Estimates, from a fitted model

Columns: ML-estimated thermal conductivity [W/(cm K)]; ML-estimated average volume per atom [Å³]
Be<sub>0.25</sub>Zn<sub>0.75</sub>Se: 0.057 21
TaCoPd: 0.28 14.2
Ga<sub>2</sub>SeO<sub>2</sub>: 0.058 16.9
Ba<sub>3</sub>PrNb<sub>3</sub>O<sub>12</sub>: 0.010 14.6
CsEuFe<sub>4</sub>P<sub>4</sub> (P4/mmm, No. 123): 0.035 18.5
S<sub>0.15</sub>Se<sub>0.85</sub>: 0.011 27
Sr10Y6Cd3Se14S8: 0.010 26
La<sub>4</sub>BRhS<sub>9</sub>: 0.010 22
TiNiAl: 0.10 14.2
GdPSe<sub>2</sub>O: 0.016 22
neodymium monosilicate: 0.028 14.0
Rb<sub>12</sub>Ni<sub>2</sub>Sn<sub>3</sub>S<sub>14</sub>: 0.0065 31
Sn<sub>0.94</sub>Si<sub>3</sub>O<sub>0.06</sub>: 0.12 22
Zn3Te6Si2: 0.021 29
Ca<sub>3.91</sub>Lu<sub>0.09</sub>Bi<sub>3</sub>: 0.0079 32
Mg<sub>2</sub>NbBi<sub>2</sub>: 0.023 25
NbCo<sub>0.85</sub>Ni<sub>0.15</sub>Sn (F-43m, No. 216): 0.061 17.6
KZn1.9Mg0.1CdB2O6F: 0.023 12.7
DyCuSb: 0.071 22
Mg<sub>2</sub>Ge<sub>0.26</sub>Si<sub>0.74</sub> (Fm-3m, No. 225): 0.039 21
AgAs<sub>0.03</sub>Sb<sub>0.97</sub>Se<sub>2</sub>: 0.0046 24
Eu<sub>3</sub>FeSb: 0.011 31
PdBiSBr<sub>2</sub>: 0.0070 26
HgBiSCl2: 0.0049 26